Surrogate-model predictions

Within surrogate HSE, a nearest-neighbor Ni(Al)–Be(i) pair in α-Al2O3 is found to have a binding energy (positive if they attract) (Ni_Al(-2) + Be_i(0) → Ni_Al–Be_i(-2)) of 1.19 eV. A nearest-neighbor Zn(Ga)–Cu(i) pair in zinc blende GaAs was studied in estimated HSE, where its binding energy (positive if they attract) (Fermi level at the conduction band's bottom) equals 0.51 eV. A nearest-neighbor C(N)–Te(N) pair in wurtzite GaN [P6_3mc] was studied in ML-estimated HSE, where its binding energy (positive if they attract) (C_N(0) + Te_N(+1) → C_N–Te_N(+1)) equals 0.81 eV. A nearest-neighbor Sb(In)–Sc(In) pair in bixbyite In2O3 was studied in estimated HSE, where its binding energy (positive if they attract) (Sb_In(+2) + Sc_In(0) → Sb_In–Sc_In(+2)) equals 0.1 eV. A nearest-neighbor Ga(Si)–Y(Si) pair in alpha-quartz SiO2 was studied in ML-HSE, where its binding energy (positive if they attract) (Ga_Si(-1) + Y_Si(0) → Ga_Si–Y_Si(-1)) equals 0.61 eV. Within ML-predicted HSE, a nearest-neighbor S(O)–Ni(i) pair in monoclinic HfO2 is found to have a binding energy (positive if they attract) (S_O(0) + Ni_i(-2) → S_O–Ni_i(-2)) of 0.88 eV. A nearest-neighbor Be(Si)–N(i) pair in 4H-SiC was studied in ML-HSE, where its binding energy (positive if they attract) (Be_Si(-1) + N_i(+1) → Be_Si–N_i(0)) equals 2.85 eV. A nearest-neighbor C(i)–Li(i) pair in wurtzite ZnO was studied in estimated HSE, where its binding energy (positive if they attract) (C_i(+1) + Li_i(+1) → C_i–Li_i(+2)) equals -0.26 eV.